Approximate values: calculated results with some random noise added.

Turning to P6_422 TaSi2(0001) deposited on Pa-3 RuS2(100) (remark: this method failed a lab check: work of separation), the approximate r2SCAN+rVV10 work of separation amounts to about 1.40 J/m².
The short answer is that the approximate r2SCAN+rVV10 work of separation for Pm-3m BaMoO3(100) on F-43m SiC(110) (remark: this method failed a lab check: work of separation) is 2.34 J/m².
The approximate r2SCAN+rVV10 prediction for the work of separation of Pm-3n Mo3Ge(110) deposited on F-43m TiPtGe(110) (remark: this method failed a lab check: work of separation) is about 4.18 J/m².
For Pnma LaRhO3(001) on F-43m GaAs(110), approximate r2SCAN+rVV10 gives the work of separation as 2.17 J/m².
The entry for Cmc2_1 SrBi2Ta2O9(100) deposited on Cmc2_1 Bi2GeO5(100) records the approximate r2SCAN+rVV10 work of separation as 2.33 J/m².
The work of separation for P42/mnm GeO2(100) on P63/m Si3N4(11-20), according to approximate r2SCAN+rVV10, is about 1.43 J/m².
For the MoC(10−10) (tungsten carbide type)/Sb(0001) interface, approximate r2SCAN+rVV10 gives the work of separation as about 1.13 J/m².
Based on approximate r2SCAN+rVV10, the work of separation for R-3m LiPb(11-20) deposited on P4/mmm MnIr(110) is estimated at about 2.76 J/m².
According to approximate r2SCAN+rVV10, the work of separation for R-3m TlSbTe2(0001) on P63mc CdBr2(0001) [4H polytype] equals 0.04 J/m².
Approximate r2SCAN+rVV10 | I4/mmm ZrAl3(001) deposited on P-4m2 AlGaAs2(001) [zincblende (100)] (remark: this method failed a lab check: work of separation) | work of separation | about 1.3 J/m²
Approximate r2SCAN+rVV10 predicts the work of separation for Pnma TiSi(210) deposited on I-42m Zr3GeO8(001) (remark: this method failed a lab check: work of separation) to be about 1.41 J/m².
Approximate r2SCAN+rVV10 | P63/mmc CuS(0001) on Cmcm BaPd(010) | work of separation | 2.00 J/m²
In the case of Fm-3m AcH2(111) deposited on Fd-3m PrMg2(111), the work of separation from approximate r2SCAN+rVV10 is about 1.48 J/m².
[approximate r2SCAN+rVV10] The work of separation for P2_1/c As2Se3(010) deposited on P6_3cm YInO3(10-10) is 0.69 J/m².
